Machine-learning estimates for real and hypothetical materials (not simulated directly):

crystal  symmetry  method  result
monoclinic VZrHfSe₄  Cm  ML-r²SCAN  ħω_p (max) 2.11 eV
TiO₂ (101) [I4₁/amd] with a cubic CoSi (110) overlayer  -  ML-r2SCAN+rVV10  interfacial dipole 0.02 eV
rhombohedral Zn₂InGa  R3̄m  ML-r²SCAN  ρλ along the most favorable axis 7.4 ×10⁻¹⁶ Ω m²
monoclinic Li₃CeSc₂I₅F₈  Cc  ML-HSE  estimated Eg^SOC 1.22 eV
tetragonal PrNi₂Sb₂  P4/nmm  ML-r²SCAN  width of the photon-energy range with hyperbolic dispersion 0.000 eV
orthorhombic HgN₂  Pna2₁  ML-r²SCAN  F_vib(1000 K) -309 meV atom⁻¹
monoclinic FVGa₂Si₂  C2  ML-r²SCAN  magnetization M 0.000 μB per atom
hexagonal SrTi₁₂Mn₆Tc₃  P6₃/mmc  ML-r²SCAN  N(EF) 0.73 per eV per atom
orthorhombic C₆H₁₂Cl₂GeTe₂  Cmc2₁  ML-r2SCAN+rVV10  estimated rate of change of the minimum vertical gap with the natural logarithm of volume 1.76 eV
Mg3Ag2Zn  Cmmm  ML-r²SCAN  width of the photon-energy range with hyperbolic dispersion 0.000 eV
trigonal CaLaPd₂As₂  P3̄m1  ML-r²SCAN  real part of the relative permittivity at 633 nm 5.1
tetragonal TlAgZn₂As₂S₆  P4₁  ML-r2SCAN shifted to the HSE06 gap  birefringence at 589 nm 0.083
rhombohedral GeS₂ (germanium disulfide)  R3̄m  ML-r2SCAN+rVV10  estimated smallest direct band-gap energy Eg,dir 1.35 eV
trigonal Pb₂TeCl₂  P3̄m1  ML-r2SCAN+rVV10 shifted to the HSE06 gap  Abbe number (νd) 6.3
tetragonal SrCdCl₄  I4₁/a  ML-r2SCAN+rVV10 shifted to the HSE06 gap  static refractive index n(0) 1.77
monoclinic Ga₄Rh₅Se₁₂  P2/m  ML-r2SCAN+rVV10  N(EF) 0.251 per eV per atom
orthorhombic Y₂MnIr₂  Immm  ML-r²SCAN  magnetisation μ0M 0.005 T
Bi8Pd3  R-3m  ML-r2SCAN+rVV10  real part of the relative permittivity at 633 nm -18.4
tetragonal Sr₂Ni₄SnGe₃  P4̄m2  ML-r²SCAN  N(EF) including spin-orbit coupling 0.557 per eV per atom
NdAuSe2  P-421m  ML-r2SCAN + spin-orbit coupling  spin splitting of the conduction band 2.5 meV
V4Co2Ga3  C2/m  ML-r²SCAN  ρλ 27.3 ×10⁻¹⁶ Ω m²
tetragonal Nb₆Sn₁₂Ir₁₃Pt₃  P4/mmm  ML-r²SCAN  ρ_calc 13.2 g/cc
Ta6C2N  C2/m  ML-r²SCAN  Young modulus 379 GPa
Hg2SiF6  P-1  ML-r2SCAN+rVV10  spacing of the two lowest CBs 2.42 eV